# Approximate values from a learned model for known or invented materials (not first-principles results)

ML-r²SCAN run on PdGa5 in contact with Cd2SeTe(110) finished: interface energy per unit area = 0.37 J m-2
ML-r²SCAN run on Yb3Ge5 in contact with InP(100) finished: interface energy per unit area = 0.16 J m-2
ML-r²SCAN run on CaSi in contact with c-BN(110) finished: interface energy per unit area = 2.93 J m-2
ML-r²SCAN run on CaBi2 in contact with Si(110) finished: interface energy per unit area = 0.51 J m-2
ML-r²SCAN run on TiGa3 in contact with SiGe(100) finished: interface energy per unit area = 1.08 J m-2
ML-r²SCAN run on Mg2Y in contact with 6H-SiC(0001) finished: interface energy per unit area = 0.99 J m-2
ML-r²SCAN run on ZrGa2 in contact with AlGaN2(0001) finished: interface energy per unit area = 1.19 J m-2
ML-r²SCAN run on Nb3Te on InP(110) finished: interface energy per unit area = 0.19 J m-2
ML-r²SCAN run on Y5Ge3 on GaP(001) finished: interface energy per unit area = -0.68 J m-2
ML-r²SCAN run on PdGa in contact with CdS(10-10) finished: interface energy per unit area = 0.95 J m-2
ML-r²SCAN run on Sc2Pt in contact with CdSe(000-1) finished: interface energy per unit area = -1.10 J m-2
ML-r²SCAN run on IrO2 in contact with H-terminated diamond(111) finished: interface energy per unit area = 0.31 J m-2
ML-r²SCAN run on NbB2 in contact with AlP(001) finished: interface energy per unit area = 1.31 J m-2
ML-r²SCAN run on ZrCr2 in contact with Si(100), with segregated Ga finished: interface energy per unit area = 0.03 J m-2
ML-r²SCAN run on Er5Ga3 in contact with ZnS(110) finished: interface energy per unit area = -2.25 J m-2
ML-r²SCAN run on Sc5Si3 in contact with SiGe(100) finished: interface energy per unit area = 0.57 J m-2
ML-r²SCAN run on TiB on 4H-SiC(0001) finished: interface energy per unit area = 1.71 J m-2
ML-r²SCAN run on Er in contact with InP(100) finished: interface energy per unit area = -3.46 J m-2
ML-r²SCAN run on ZrGa2 in contact with InAlAs2(001) finished: interface energy per unit area = 0.54 J m-2
ML-r²SCAN run on Sc5Si3 on Si(110), with segregated Ir finished: interface energy per unit area = 0.00 J m-2
ML-r²SCAN run on RhGa in contact with Ga2AsP(001) finished: interface energy per unit area = 1.05 J m-2
ML-r²SCAN run on VPd3 on SiGe(001) finished: interface energy per unit area = -0.58 J m-2
ML-r²SCAN run on ErSi in contact with BAs(110) finished: interface energy per unit area = -0.04 J m-2
ML-r²SCAN run on Nb2AlC in contact with β-Ga2O3(100) finished: interface energy per unit area = -1.27 J m-2
ML-r²SCAN run on Cu2Sb in contact with InP(110) finished: interface energy per unit area = 0.59 J m-2
ML-r²SCAN run on ZrCo2 in contact with AlGaN2(10-10) finished: interface energy per unit area = 0.83 J m-2
ML-r²SCAN run on Zn in contact with AlGaN2(0001) finished: interface energy per unit area = 1.08 J m-2
ML-r²SCAN run on Lu3Si5 in contact with ZnTe(001) finished: interface energy per unit area = 0.15 J m-2
ML-r²SCAN run on Hf2Si in contact with BAs(110) finished: interface energy per unit area = 0.97 J m-2
ML-r²SCAN run on Nb3Sb on InAlAs2(110) finished: interface energy per unit area = 0.90 J m-2
ML-r²SCAN run on Au2Pb in contact with diamond(111) finished: interface energy per unit area = 3.91 J m-2
ML-r²SCAN run on TaGe2 in contact with InAlAs2(110) finished: interface energy per unit area = 1.19 J m-2